Crystal	Symmetry	Case	Theory	Remark	Result
tetragonal Ba2Fe3Se5	I-4m2, tetragonal	Br_Se center	an ML model of the study of a defect (r2SCAN+rVV10, against HSE06's band edges, with one trapped carrier's self-interaction removed)	further charges may be stable	defect's formation energy in mid-gap, under the growth that favours it 1.02 eV
Pa-3 RuTe2(100) on I4/mmm OsAl2(001)	-	-	ML-r2SCAN+rVV10	this method failed a lab check	work of separation 2.02 J/m²
monoclinic Bi3F16H22N20S2Sn2	P21, monoclinic	-	ML-r2SCAN+rVV10	-	estimated band gap 0.54 eV
U2MnCrN4	P42/ncm	-	ML-GGA-PBEsol	-	phonon-limited resistivity at 300 K 59 μΩ cm
monoclinic K4SiO4 (potassium orthosilicate)	P21/c, monoclinic	-	ML-r²SCAN	-	mean electron effective mass 0.51 m_e
RhGe/Ga2AsP(110) Schottky contact	-	-	ML-r²SCAN	-	interface energy 0.91 J/m²
SrCu2AlSe4	I-42m	-	ML-r²SCAN	-	plasma frequency 1.90 eV
trigonal Bi2Te3 (bismuth telluride)	P-3m1, trigonal	Sb_Te center	ML-r2SCAN with HSE06 band edges	further charges may be stable	transition level above valence band (0/-1) 0.00 eV
tetragonal O6RhTaZr (110) surface	P42nm, tetragonal	-	ML-r2SCAN+U	-	ionization energy 6.29 eV
a-W-Co-B (31 at.% Co and 23 at.% B, balance W)	-	-	ML-r²SCAN	a learned potential made the glass	density 14.68 g/cm³
trigonal BaO6Ru2	P-31m, trigonal	-	ML-r²SCAN	-	mean linear thermal expansion at 300 K 4.7 ppm/K
amorphous SiO2/HfO2 with an oxide layer of 75% Rb and 25% Ge	-	-	ML-r²SCAN	a learned potential made the glass; this method failed a lab check; the HfO2 is largely crystalline	threshold shift -1.631 V
GeSi	F-43m	Fe on Ge's site	ML-r2SCAN with HSE06 band edges	further charges may be stable	transition level above valence band (0/-1) 0.54 eV
TcSi3 in contact with a-ZrO2	-	-	ML-r²SCAN	a learned potential made the glass	unrelaxed work of separation 1.79 J/m²
monoclinic Ga2Li2PoS3	C2, monoclinic	-	ML-r2SCAN+rVV10	-	estimated band gap 2.36 eV
trigonal HfMgO6Se	P-31c, trigonal	-	ML-r²SCAN	-	formation energy -2.13 eV/atom